Tl4In4TeMoO10 in No. 147
functional: ML-r2SCAN+rVV10
density ρ: 8.00 g/cc